Estimates for ideal, clean interfaces

| Formula | Theory | Remark | Work per unit area to separate the interface into two free surfaces [J m⁻²] |
|---|---|---|---|
| HfC(100)/Cu3PSe4(110) stack | ML-r²SCAN+rVV10 | this method failed a lab check: work of separation | 1.15 |
| LuRh2(110)/Sr2B2O5(001) stack | ML-r²SCAN+rVV10 | this method failed a lab check: work of separation | 1.4 |
| Y5Ge3(0001)/Na2Te(111) stack | ML-r²SCAN+rVV10 | this method failed a lab check: work of separation | 0.97 |
| CsF(110)/Zn2SnO4(001) [spinel (100)] stack | ML-r²SCAN+rVV10 | - | 1.28 |